ML estimates for real and hypothetical materials.

Formula, Space group, Method, Cohesion energy [eV per atom]
ordered In0.875Al0.125As, P2_12_12, ML-r2SCAN+rVV10, 3.3